## cation-ordered rock-salt Li3NbO4, (100)-oriented surface
ML-r2SCAN+rVV10 results
ionization potential: 6.3 eV

## Ag4SiO4 (P-421c), (301)-oriented surface
ML-r²SCAN results
ionization potential: 5.7 eV

## In3AsS2 (Pmn21), (010)-oriented surface
ML-r2SCAN+rVV10 results
ionization potential: 5.1 eV

## AgHgBr3 (P21/m), (010)-oriented surface
ML-r2SCAN+rVV10 results
ionization potential: 6.5 eV